# Neural-network predictions for possibly hypothetical materials

With ML-r²SCAN with HSE06 band edges, we obtain for Sc<sub>3</sub>In/Ge(110) (remark: this method failed a lab check) an electron Schottky barrier of 0.47 eV.
With ML-r²SCAN with HSE06 band edges, we obtain for ZrN/Ga<sub>2</sub>AsP(001) (remark: this method failed a lab check) an electron Schottky barrier of 1.09 eV.